compound; symmetry; functional; maximum thin-film energy harvesting figure of merit [GPa]
CuMg₂InS₄; I4̄2m, #121; ML-r²SCAN; 1.39
La3WO6(BO3); P63; ML-r²SCAN; 2.08
Ga₂CO; P4̄m2, #115; ML-r²SCAN; 3.40
CdAl₂Te₃S; P1, #1; ML-r2SCAN+rVV10 and r2SCAN; 0.36
Al₂Te₂S; Imm2, #44; ML-r2SCAN+rVV10 and r2SCAN; 0.74
BaAgAuGeS₄; C2, #5; ML-r2SCAN+rVV10 and r2SCAN; 1.30
Be₂Ge₂As₃Sb; C2, #5; ML-r²SCAN; 0.30
SrAg₂SnSe₂S₂; I4̄m2, #119; ML-r2SCAN+rVV10 and r2SCAN; 0.77
SbIrNbO₆; P4₂nm, #102; ML-r2SCAN+U and HSE06; 3.44
ordered Al₀.₈Ga₁.₂Se₃; P6₁, #169; ML-r²SCAN; 0.13
YBiSr₂O₆; R3, #146; ML-r2SCAN+U and HSE06; 1.61
Ga₃O₅F; Pmn2₁, #31; ML-r2SCAN+U and HSE06; 6.22